Machine-learning estimates, not calculations

## R-3m RbSmS2(0001) on F-43m ZnTe(111)B
ML-predicted r²SCAN+rVV10 results
ideal work of separation: 0.48 J/m2

## hexagonal La (0001) on top of SrNb2O6 (101)
ML-predicted r²SCAN+rVV10 results
remark: this method failed a lab check: work of separation
ideal work of separation: 1.75 J/m2

## tetragonal BaTiO3 (110) on top of LaRhO3 (100)
ML-predicted r²SCAN+rVV10 results
ideal work of separation: 3.15 J/m2

## CoPt (100) on top of TaN (11-20) (P-62m)
ML-predicted r²SCAN+rVV10 results
ideal work of separation: 2.85 J/m2